Machine-learning estimates, not calculations

Task: estimate the ML-r²SCAN+rVV10 result for TbHg(110) on a SnF3(110) substrate (remark: this method failed a lab check: work of separation).
Answer: W_sep 2.79 J/m²

Q: What does ML-r²SCAN+rVV10 give for Co2MnAl(100) on a LaSb(100) substrate?
A: The W_sep is 2.15 J/m².